Estimated by a model fitted to DFT

According to estimated r2SCAN, the 0 state of interstitially diffusing Cu in SiC (space group P63mc) (4H) has a rate-limiting migration barrier of 1.22 eV.